ML-r2SCAN with HSE06 band edges gives Hf5Si3 on Si(110), with segregated Se (remark: this method failed a lab check) an n-type Schottky barrier height of 0.33 eV.
ML-r2SCAN meta-GGA gives Ti$_3$RbN$_4$ (space group P2$_1$/c) a bulk modulus B of 134 GPa.
ML-r2SCAN meta-GGA gives V30Zn2Si18B (space group R3m) an elastic shear modulus of 128 GPa.
ML-r2SCAN+rVV10 gives Immm Sr2PdO3(001) on C2/m BiSe2(100) (remark: this method failed a lab check) a work per unit area to separate the interface into two free surfaces of 0.67 J m-2.